| Formula | Symmetry | Method | Result |
|---|---|---|---|
| CeTiLi2O6 | P1 | ML-r2SCAN+U | valence band DOS mass 7.6 m_0 |
| Hg4Zr3 | P63/m | ML-r²SCAN | mean ε2 over 800–2500 nm (interband only, no Drude term) 37.2 |
| LiNbS3 | P-1 | ML-r2SCAN+rVV10 shifted to the HSE06 gap | RI at 589 nm 3.77 |
| Cu2NiAg6 | P-1 | ML-r2SCAN+rVV10 | saturation magnetic polarisation J_s 0.022 T |
| PSn12In3 | P1 | ML-r²SCAN | resistivity × MFP along the best axis 147 ×10⁻¹⁶ Ω m² |
| Ca4HgTe5 | R-3m | ML-r2SCAN+rVV10 | first-moment Debye temperature 211 K |
| Sc2RhAl3 | P63/mmc | ML-r²SCAN | Young's modulus E 204 GPa |
| TaMn4Zn | F-43m | ML-r²SCAN | luminous transmittance of a 10 nm thick film 15.0 % |
| SrSb2Cr2O7 | I-4 | ML-r²SCAN | energy width of the spin-wave spectrum 52 meV |
| Ba4GdCo3O12 | Cm | ML-r2SCAN+U | ν 0.301 |
| Ru (0001)/ZrSi (210) | - | ML-r2SCAN+rVV10 | interlayer distance at the interface 1.81 Å |
| Ba2Co4Ge3As | Amm2 | ML-r²SCAN | imaginary dielectric function ε_2(633 nm) 14.2 |